Rough figures, taken from calculations and perturbed at random.

The predicted strongest segregation energy for bromine in molybdenum at 850 K, using approximate r2SCAN meta-GGA, is about -2.31 eV.
For a pair made of a nitrogen substitutional on oxygen and a tantalum substitutional on tin in tetragonal rutile tin dioxide, we find the approximate r2SCAN meta-GGA binding energy E_b for N_O (q = -1) + Ta_Sn (q = +1) ⇌ (N_O-Ta_Sn) (q = 0) (energy released on pairing) to be 0.6 eV.
Next is a pair made of a silicon substitutional on hafnium and interstitial nitrogen in baddeleyite-type hafnium oxide, where approximate r2SCAN meta-GGA puts the metastable charge-state transition level (+3/+4) referenced to the VBM at about -0.62 eV.
Going by approximate r²SCAN+rVV10 with HSE06 band edges, the VBO (GeBi₂Te₄ − BiOCl) for BiOCl/GeBi₂Te₄ bilayer (remark: this method failed a lab check: barrier for holes) should be 2.31 eV.
Evaluating the charge-state transition level (−3/−2) referenced to the VBM for a pair made of a carbon substitutional on nitrogen and an aluminum monovacancy in 2H-aluminum nitride (remark: C_N–v_Al can rearrange into a lower defect) with approximate PBE0 gives 3.5 eV.
The charge-state transition level (0/+2) under the CBM obtained with approximate HSE06 hybrid DFT for a pair made of a nitrogen substitutional on oxygen and a native gallium interstitial in beta-gallium oxide (C2/m) is about -0.04 eV.
For the charge-state transition level (−1/0) referenced to the VBM for a pair made of a magnesium substitutional on copper and a zinc substitutional on copper in cuprite cuprous oxide (remark: the host may rearrange around Mg_Cu–Zn_Cu(0); the host may rearrange around Mg_Cu–Zn_Cu(-1); at or just beyond a band edge in HSE06), the approximate r2SCAN meta-GGA value is 1.04 eV.
Modelling interstitial hydrogen diffusion in indium phosphide (F4̄3m, zinc-blende, 1+ charge state) with approximate r2SCAN meta-GGA, one finds that the 3D migration energy barrier E_m is 0.68 eV.
For Zr migration by the vacancy mechanism in Pt (Fm-3m, fcc, on Pt's site, paired with a vacancy of Pt), we find the approximate r2SCAN meta-GGA E_a for diffusion to be about 1.61 eV.
Within approximate HSE06 hybrid DFT, the migration energy along [0 1 0] for interstitial hafnium diffusion in alumina (C2/m, θ-phase, 4+ charge state) (remark: The lowest form distorts the whole of the smaller supercell, so paths through it had only the larger one's lighter search; In r2SCAN a form with the displaced host atom further from the guest, or the host further rearranged, lies up to 0.3 eV below the lowest compact form) comes to about 1.99 eV.
For S_Ge on the film side of the a-Ti₀.₅₀(Si,Ge)0.50/Si₀.₅Ge₀.₅ contact (wide sample 3, site 3, neighbors: 4 Ti + 3 Si), approximate r²SCAN (Ansatz, unrelaxed) gives the electron barrier height shift as -0.05 eV.
The charge-state transition level (0/+1) referenced to the VBM obtained with approximate HSE06 hybrid DFT for a pair made of an aluminum substitutional on hafnium and an yttrium substitutional on hafnium in ferroelectric orthorhombic hafnium oxide (remark: the host may rearrange around Al_Hf–Y_Hf(+1)) is about 0.47 eV.
